Properties predicted by machine learning (not calculations)

At the ML-r2SCAN+U+rVV10 level, MnV5Cl12 (C2/m) shows a hole effective mass mp* of 18.5 m0.
According to ML-r2SCAN+rVV10, Al5P3Te3 (P63) has a hole effective mass mp* of 0.73 m0.
According to ML-r2SCAN, without spin-orbit coupling, averaged at 300 K, over all directions, BaTb2TlFeS6 (I-42d) has a direction-averaged hole mass of 1.82 m0.
At the ML-r2SCAN+rVV10 level, RuS2 (C2/m) shows a hole effective mass mp* of 0.92 m0.